Learned estimates of DFT results for known or invented materials (not first-principles results).

[ML-r²SCAN+rVV10] amorphous Si83B11Sr6 oxide (remark: a learned potential made the glass): density = 2.34 g/cm³
[ML-HSE] Bi2Mo3O12 in P21/c, Nb on Mo's site (remark: further charges may be stable): transition level above valence band (0/-1) = 0.63 eV
[ML-r²SCAN] CeMg2Cr3S8 in #12, at 300 K: isotopically pure lattice thermal conductivity = 7.9 W/(m K)
[an ML model of the study of a defect (r²SCAN, against HSE06's band edges)] stannite copper zinc silicon selenide, nitrogen in an interstitial position (remark: further charges may be stable): defect's formation energy in mid-gap, under the growth that favours it = 3.79 eV
[ML-HSE] BaYCuTe2Se in #63: electronic permittivity = 7.35
[ML-r²SCAN+rVV10 with HSE06 band edges] monolayer MoSSe (Se side down) on Au(110) (remark: this method failed a lab check): electron barrier = 0.74 eV
[ML-r²SCAN] ZrAl3/BAs(001) metal-semiconductor junction: interface energy = 1.10 J/m²
[ML-HSE] CsNbO3 in P4mm, (210) surface, from the bulk band edges: ionization energy = 6.24 eV